Surrogate-model predictions

Calculations on the BiSe2 (100)/Ba2ZrO4 (001) interface with ML-predicted r2SCAN+rVV10 yield an interface separation energy of 0.77 J/m2.
Calculations on Fm-3m Al(111) on I4/mcm Co2B(110) with ML-predicted r2SCAN+rVV10 yield an interface separation energy of 4.35 J/m2.
With ML-predicted r2SCAN+rVV10, we obtain for the NdZn (110)/AgScSe2 (10-12) interface (remark: this method failed a lab check: work of separation) an interface separation energy of 1.5 J/m2.
Calculations on the YPd3 (110)/HfB12 (110) interface with ML-predicted r2SCAN+rVV10 yield an interface separation energy of 4.1 J/m2.
With ML-predicted r2SCAN+rVV10, we obtain for the interface between Nb (110) and NiGe (011) (remark: this method has passed no lab check, and failed one on pairs that react) a work of interfacial separation per unit area of 3.39 J/m2.
With ML-predicted r2SCAN+rVV10, we obtain for I-42d AgInSe2(110) on Pm-3m BaSnO3(110) an interface separation energy of 1.24 J/m2.
Calculations on the Ti5Si3 (10-11)/Sb2Te3 (0001) interface with ML-predicted r2SCAN+rVV10 (remark: this method failed a lab check: work of separation) yield an interface separation energy of 2.16 J/m2.
With ML-predicted r2SCAN+rVV10, we obtain for the CuAu3 (110)/KMgF3 (110) interface (remark: this method failed a lab check: work of separation) an interface separation energy of 0.78 J/m2.
Calculations on the Ac (100)/MgB2 (10-10) interface with ML-predicted r2SCAN+rVV10 yield an interface separation energy of 3.26 J/m2.
Calculations on Cmcm CrB(021) on I4/mmm ZrH2(101) with ML-predicted r2SCAN+rVV10 yield an interface separation energy of 4.07 J/m2.
Calculations on the InGaSb2 (100) [zincblende (110)]/MgPSe3 (0001) interface with ML-predicted r2SCAN+rVV10 yield an interface separation energy of 0.22 J/m2.
Calculations on Fm-3m ThN(100) on Pnma Ir2Si(010) with ML-predicted r2SCAN+rVV10 yield an interface separation energy of 3.24 J/m2.
With ML-predicted r2SCAN+rVV10, we obtain for the LaCd (110)/MnPt (001) interface an interface separation energy of 2.81 J/m2.
With ML-predicted r2SCAN+rVV10, we obtain for R-3c Ti2O3(0001) on R-3m As(0001) an interface separation energy of 1.28 J/m2.
With ML-predicted r2SCAN+rVV10, we obtain for the PbSe (100)/BaCl2 (100) interface an interface separation energy of 0.28 J/m2.
With ML-predicted r2SCAN+rVV10, we obtain for Pm-3m RuAl(110) on P63/mmc YSF(0001) (remark: this method failed a lab check: work of separation) an interface separation energy of 0.64 J/m2.